ML estimates for materials that may not exist

According to ML-r2SCAN+rVV10 with HSE06 band edges, cubic Rb₂Te(111) covered by cubic Cu₃Au(100) (remark: this method failed a lab check) has a Schottky barrier height for electrons of 0.29 eV. At the ML-r2SCAN level, a Ba₂Cd₂As₃(100) slab (I2₁3, no. 199) shows an electron work function of 2.95 eV. At the ML-r2SCAN level, Au₂Te₂O₅ (P2₁/c, no. 14) shows a G of 15.8 GPa. According to ML-r2SCAN+rVV10 with HSE06 band edges, O on As's site in K3Al2As3 (P21/m) (in the growth that favours it most) (remark: further charges may be stable) has a defect formation enthalpy with the Fermi energy at midgap of 1.04 eV. According to an ML model of a dielectric-dependent hybrid + spin-orbit coupling, the PbHfₓTi₁₋ₓO₃ (x = 0.25)–SrZrO₃ heterointerface, pseudomorphic on BaSnO₃(001) (remark: this method failed a lab check) has a band offset VBM(PbHf₀.₂₅Ti₀.₇₅O₃) − VBM(SrZrO₃) of 1.35 eV. According to ML-r2SCAN+rVV10 with HSE06 band edges, P63/mcm Sc5Ge3(10-11) on Pna21 MgGeN2(010) (remark: this method failed a lab check) has a Schottky barrier height for electrons of 1.57 eV. According to ML-HSE06, K₂Hf₈Ta₆Se₁₉ (P4/ncc, no. 130) has a predicted energy gap of 0.00 eV. According to ML-r2SCAN+rVV10, non-crystalline Ga₁₁Ge₁₅Te₄₉Se₂₅ (at.%) (remark: a learned potential made the glass) has an energy of formation ΔEf of -0.13 eV atom⁻¹. At the ML-r2SCAN with HSE06 band edges level, a film of TaV₂ on Si(110) (remark: this method failed a lab check) shows a Schottky barrier height for electrons of 0.44 eV. According to ML-r2SCAN+rVV10 with HSE06 band edges, cubic PbSe(111) on top of zinc-blende BeTe(100), coincidence cell 2 has a band offset VBM(PbSe) − VBM(BeTe) of 0.03 eV. At the ML model of a dielectric-dependent hybrid + spin-orbit coupling level, the KTaₓSb₁₋ₓO₃ (x = 0.75)–YLuO₃ heterointerface, pseudomorphic on PrScO₃(001) (remark: this method failed a lab check) shows a band offset CBM(YLuO₃) − CBM(KTa₀.₇₅Sb₀.₂₅O₃) of 3.01 eV. At the ML-r2SCAN level, aluminum in gold at 800 K shows a ΔG_seg at grain boundaries of -0.28 eV. At the ML-HSE06 on a learned potential's paths level, O migration by the vacancy mechanism in SrSb2B4O12 (C2/c) (charge: -2, path: the easiest) shows an activation barrier for hopping of 0.92 eV. At the ML-r2SCAN level, boron in rhodium at 600 K shows a ΔG_seg at grain boundaries of -1.18 eV. According to ML-r2SCAN, a Ba₂CuSi(011̄8) slab (R3m, no. 160) has a r²SCAN adsorption energy of F of -2.97 eV. According to ML-revTPSS, La₂Y₂NiRh (Cc, no. 9) has a formation energy of -0.38 eV atom⁻¹. At the ML-r2SCAN level, RbY2BiSc2Ti2O12 (P-1) shows a formation energy of -3.25 eV atom⁻¹. At the ML-r2SCAN level, a MnOs₂O₆(111̄) slab (C2/m, no. 12) shows an electron work function of 5.54 eV. At the ML-r2SCAN+rVV10 level, the TaTcTe₄ bilayer (remark: this method failed a lab check) shows a reversible work of separation per unit interface area of 0.346 J m⁻². According to ML-r2SCAN, Zr₃Ti₂Mn₃ (P6₃/mmc, no. 194) has a predicted energy gap of 0.00 eV. According to ML-r2SCAN, amorphous SiO2/HfO2 with an oxide layer of 50% Ta and 50% V (remark: a learned potential made the glass; this method failed a lab check; the HfO2 is largely crystalline) has a ΔVth of -0.288 V. According to ML-r2SCAN+rVV10, AlInFe₂Se₅ (Pm, no. 6) (temperature: 300 K) has a phonon thermal conductivity of the isotopically pure crystal of 1.52 W m⁻¹ K⁻¹. According to ML-r2SCAN, a Nb₂MoIn(201) slab (P4/nmm, no. 129) has a surface energy of 1.94 J m⁻². According to ML-r2SCAN, a Nb₄CeN₃(213̄0) slab (P6̄m2, no. 187) has a surface energy of 2.10 J m⁻². According to ML-r2SCAN, Sc₉TeIr₃O₂₁ (C2, no. 5) has a predicted energy gap of 0.76 eV. At the ML-r2SCAN+U+rVV10 level, Mg₃CoCl₈ (Pmm2, no. 25) shows an electron effective mass m* of 39 m_e. At the ML-r2SCAN+rVV10 level, rhombohedral GaF₃(101̄1) covered by hexagonal NiSb(101̄1), coincidence cell 2 (remark: this method failed a lab check) shows a work of separation (WoS) of 0.94 J m⁻². At the ML-r2SCAN+rVV10 level, the (001) surface of PtSnSb2 (P-1) shows an electron work function of 4.60 eV. At the ML-r2SCAN+rVV10 with HSE06 band edges level, Pt₃Sn(111)/Hf-terminated orthorhombic perovskite-structured SrHfO₃(010) shows a Schottky barrier height for electrons of 3.18 eV. According to ML-TASK, KRb2Y3Te6 (P21) has a predicted energy gap of 2.34 eV. According to an ML model of an optimally tuned hybrid with spin-orbit coupling, Hf₂N₂Se (Immm, no. 71) has a predicted energy gap of 2.85 eV. At the ML-r2SCAN level, Ca₂Rh₂Mg₃Ga (Cm, no. 8) shows a Drude plasma energy ħΩ_p of 3.83 eV.